These notes report only estimates from a machine-learned model of what the named methods would give, not calculations or measurements. Some random noise has been added.

Based on ML-predicted r2SCAN meta-GGA, the dopant segregation energy (best interface site relative to the semiconductor interior, negative if the interface is preferred) for cobalt at an interstitial site at the plane of contact between CaSi (CrB type) and SiGe(100) (remark: an idealized interface) is estimated at about -1.07 eV.
If ML-predicted HSE06 hybrid DFT is used for a substitutional N impurity at the Se site paired with Nb at an interstitial site (N_Se–Nb_i) in 2H-tungsten diselenide (P6_3/mmc, No. 194), the resulting E_bind for neutral pair from neutral constituents (energy released on pairing) is about 3.0 eV.
For the Ir(001)/Nb2C(01-11) boundary decorated with hydrogen at 0.92 monolayer coverage (remark: not checked against measurements), we find the ML-predicted r2SCAN meta-GGA separation energy per unit area (after relaxation, impurity kept on the side that minimizes the energy) to be about 2.87 J m⁻².
At the ML-predicted HSE06 hybrid DFT level, the attachment energy (one extra neutral interstitial joining a neutral cluster, positive if bound) for diamond cubic Si (Fd-3m) containing interstitial chromium attached to a single Zn2V defect is 1.9 eV.
Applied to the Ge_Si substitutional defect at an interface site in the ScP (relaxed from COD 2310238)/Si(100) stack (remark: an idealized interface), ML-predicted r2SCAN meta-GGA gives the interfacial segregation energy (energy at the preferred interface site, taking the semiconductor interior as zero) as 0.21 eV.
Entry for the vacancy-centred Sn2V cluster in Ge after capturing the Al_i defect: ML-predicted HSE06 hybrid DFT incremental binding energy (separate cluster and interstitial minus the combined complex, all neutral) = 4.3 eV.
Applied to the F_i defect at the plane of contact between ZrGe2 and SiGe(100) (remark: an idealized interface), ML-predicted r2SCAN meta-GGA gives the segregation energy per dopant atom as about -1.2 eV.
Turning to ruthenium at an interstitial site adjacent to niobium at an interstitial site in diamond cubic Si, the ML-predicted HSE06 hybrid DFT binding energy (positive if they attract) (between neutral defects) amounts to 1.1 eV.
